| crystal | symmetry | case | functional | remark | result |
|---|---|---|---|---|---|
| Ba2MgTeN | Pm-3m | (110) surface | an ML model of the study of adsorption in HSE06+D4 (starting from r²SCAN's structures) | - | energy of adsorption of hydrogen from D4-corrected HSE06 -0.8 eV |
| InAlAs₂ with a Zr₀.₇Zn₀.₃O₁.₂₄N₀.₃₁ overlayer | - | - | ML-r²SCAN with hybrid band edges | a learned potential made the glass; this method failed a lab check | CBM of Zr₀.₇Zn₀.₃O₁.₂₄N₀.₃₁ relative to InAlAs₂ 1.0 eV |